Output of a DFT surrogate for known or invented materials (not simulated directly)

When monoclinic Ho6GeP2S3 in C2/m, No. 12 is calculated with ML-r²SCAN, the elastic stiffness C66 is 52.6 GPa. We ran ML-r²SCAN on orthorhombic Ca2Nb2BiIr2B4 in Fmmm, No. 69 and found that its elastic stiffness C66 is 61.4 GPa. We ran ML-r²SCAN on orthorhombic Ba2CoRhGa4 in Amm2, No. 38 and found that its elastic stiffness C66 is 43.2 GPa. We ran ML-r²SCAN on orthorhombic NaP4N7 in Pnma, No. 62 and found that its elastic stiffness C66 is 91.3 GPa. We ran ML-r²SCAN on monoclinic Ni3Se2 in P2_1/m, No. 11 and found that its elastic stiffness C66 is 44.8 GPa. When Ti2Fe4Si5 in Ibam is calculated with ML-r²SCAN, the elastic stiffness C66 is 115.4 GPa. When orthorhombic Y2NiSb in Cmcm, No. 63 is calculated with ML-r²SCAN, the elastic stiffness C66 is 38.3 GPa. When tetragonal Y2Pd4InGa3 in P-4m2, No. 115 is calculated with ML-r²SCAN, the elastic stiffness C66 is 33.2 GPa. When orthorhombic Ga4Pt3RhW4 in Pmma, No. 51 is calculated with ML-r²SCAN, the elastic stiffness C66 is 113.1 GPa. We ran ML-r²SCAN on tetragonal Al3V8Ga21Ir32 in P4/nmm, No. 129 and found that its elastic stiffness C66 is 97.8 GPa. When orthorhombic Y7SbSe5 in Cmcm, No. 63 is calculated with ML-r²SCAN+rVV10, the elastic stiffness C66 is 51.1 GPa. When LaHg2CuF8 in P-1 is calculated with ML-r²SCAN, the elastic stiffness C66 is 20.6 GPa. When orthorhombic Zr3Ir2PdFeAl2 in Amm2, No. 38 is calculated with ML-r²SCAN, the elastic stiffness C66 is 91.2 GPa. When Sr2Be3Al in Cm is calculated with ML-r²SCAN, the elastic stiffness C66 is 24.8 GPa. When monoclinic CF4O7P2Pu in Cc, No. 9 is calculated with ML-r²SCAN+rVV10, the elastic stiffness C66 is 16.5 GPa. We ran ML-r²SCAN on tetragonal Sr2MnHg2As2O2 in I4/mmm, No. 139 and found that its elastic stiffness C66 is 53.9 GPa. When orthorhombic La2Au3Zn in Fmmm, No. 69 is calculated with ML-r²SCAN, the elastic stiffness C66 is 19.8 GPa. We ran ML-r²SCAN+rVV10 on monoclinic SrGe2As2 in P2_1/c, No. 14 and found that its elastic stiffness C66 is 30.9 GPa. We ran ML-r²SCAN on In(BrO3)3 in Cc and found that its elastic stiffness C66 is 12.2 GPa. We ran ML-r²SCAN on tetragonal Lu3ZrSc8Te6As6 in P-42m, No. 111 and found that its elastic stiffness C66 is 52.5 GPa. When monoclinic Lu(OH)2F in C2/m, No. 12 is calculated with ML-r²SCAN, the elastic stiffness C66 is 45.6 GPa. We ran ML-r²SCAN+rVV10 on orthorhombic YSbTe in Pnma, No. 62 and found that its elastic stiffness C66 is 49.3 GPa. When tetragonal Co13Ge9Pt9W3 in P-4, No. 81 is calculated with ML-r²SCAN, the elastic stiffness C66 is 67.5 GPa. When CaNiCo2F8 in Cmmm is calculated with ML-r²SCAN+U, the elastic stiffness C66 is 5.8 GPa.